Surrogate-model predictions

wurtzite AlN (space group P63mc), Zn replacing an Al atom beside Fe on the Al site; ML-HSE06; binding energy of the complex formed via Fe_Al(0) + Zn_Al(-1) → Fe_Al–Zn_Al(-1) 0.09 eV
zircon, ZrSiO4, Mg substituting for Si next to Mg at a Si site; ML-predicted HSE06; stabilization energy of the pair in Mg_Si(-2) + Mg_Si(-2) → Mg_Si–Mg_Si(-4) -1.34 eV